According to ML-r²SCAN+rVV10, the (11-3) surface of Sr8Nd3In2Co9Si7 [C2/m] has a work function of 3.0 eV.
At the ML-DFT-r2SCAN level, the (1 1 2) facet of Rh₂FeAl [I4/mmm, tetragonal] shows a work function of 4.8 eV.
At the ML-DFT-PBEsol level, the (1 1 0) facet of rock-salt thorium monoarsenide shows a work function of 3.1 eV.
According to ML-DFT-r2SCAN, the (10-12) facet of Pd₇Cu₂ [P-31m, trigonal] has a work function of 5.1 eV.